Rough figures, taken from calculations and perturbed at random

Calculations on Li on the Mg sublattice with a single Li atom replacing Mg as its nearest neighbour in MgO [Fm-3m] with approximate HSE06 yield a CBM-referenced depth of ε(0/-1) of 5.78 eV.
With approximate HSE06, we obtain for Ca on Zr's site next to Sr on Zr's site in m-ZrO2 (remark: the host may rearrange around Ca_Zr–Sr_Zr(0); the host may rearrange around Ca_Zr–Sr_Zr(-2)) a distance of the 0/-2 level below the conduction band of 4 eV.
Calculations on Sc at a Ga site beside an As atom occupying a N site in wurtzite GaN with approximate HSE06 yield a ε(+2/+1) measured down from the conduction band edge of 3.32 eV.
With approximate HSE06, we obtain for a complex of Al substituting for Hf and Mg at a Hf site in monoclinic HfO2 (remark: the host may rearrange around Al_Hf–Mg_Hf(-1)) a transition level below conduction band (-1/-3) of 3.64 eV.
Calculations on the nearest-neighbour pair of substitutional C on the O site and Zr occupying one Ga site in beta-Ga2O3 [C2/m] with approximate HSE06 (remark: C_O–Zr_Ga(+5) has rearranged away from the named sites; C_O–Zr_Ga(+5) may not be converged; C_O–Zr_Ga(+4) has rearranged away from the named sites; C_O–Zr_Ga(+4) may not be converged) yield a +5/+4 transition level relative to the CBM (downward) of 2.55 eV.
Calculations on substitutional nitrogen on the oxygen sublattice beside gallium replacing an indium atom in bixbyite In2O3 with approximate HSE06 yield a charge transition level (+1/0) below the conduction band minimum of 0.62 eV.
Calculations on the 1NN complex of the Hf_Ge substitutional defect with a vacancy left by a missing Ge atom in alpha-quartz GeO2 with approximate HSE06 (remark: Hf_Ge–v_Ge(-2) can rearrange into a lower defect; Hf_Ge–v_Ge(-4) may not be converged) yield a charge transition level (-2/-4) below the conduction band minimum of 0.53 eV.
Calculations on the nearest-neighbour pair of a vacancy on the B sublattice and Si at a site normally held by As in zinc-blende BAs with approximate HSE06 yield a transition level below conduction band (0/-1) of 1.14 eV.